{"formula": "a-Al₃₀.₄Ga₆.₄In₃.₂O₆₀", "xc": "ML-r2SCAN", "remark": "a learned potential made the glass", "static relative permittivity": 10}